Values estimated by a neural network for materials that may not exist (not simulated directly)

Calculations on the (10-10) surface of Li3GeSb3Te7 (P3m1) with ML-r²SCAN yield a surface energy σ of 0.3 J/m2.
Calculations on SrCaZr12Sc4C8O16 (P-3m1, no. 164) with ML-r²SCAN (remark: without LO-TO splitting) yield a top zone-centre optical mode of 770 1/cm.
With ML-DD-RSH-CAM, we obtain for an oxygen-for-phosphorus substitution (OP) in Pr4NP3 (Amm2, no. 38) (remark: further charges may be stable; 4f levels left out) a (+/0) CTL above the VBM of 0.4 eV.
With ML-HSE06, we obtain for Tl2NiPd2S6 (C2/m, no. 12) an estimated band gap of 0.9 eV.
Calculations on the (20-21) surface of Zr6MnGe2 (P-62m) with ML-r²SCAN yield a surface energy σ of 1.7 J/m2.
With ML-r²SCAN, we obtain for Ir3PtIn3 (Cmce, no. 64) an estimated band gap of 0.0 eV.
With ML-r²SCAN, we obtain for ZnCuO2 (I-42d, no. 122) a static ε_r of 11.
Calculations on a film of Ga (010) on pseudobrookite-structured Ta3N5 (011) with ML-r2SCAN+rVV10 with HSE06 band edges yield an n-type SBH of 0.1 eV.
Calculations on a Pd3Mg gate on a-ZrO2 with ML-r²SCAN (remark: a learned potential made the glass; this method failed a lab check) yield an eWF of 4.5 eV.
With ML-r2SCAN+rVV10, we obtain for R-3m Bi2Te3 (0001) covered by Fd-3m MgAl2O4 (111) (remark: this method failed a lab check) a work of separation (WoS) of 0.9 J/m2.
With ML-r2SCAN+rVV10, we obtain for amorphous 37.3TiO2·18Nb2O5·15.3Sc2O3·29.3ZrO2 (remark: a learned potential made the glass) an energy of formation from the elements of -3.4 eV atom⁻¹.
Calculations on a nitrogen-for-selenium substitution (NSe) in KSe (P6_3/mmc, no. 194) with ML-DD-RSH-CAM (remark: further charges may be stable) yield a (0/−) CTL above the VBM of 2.8 eV.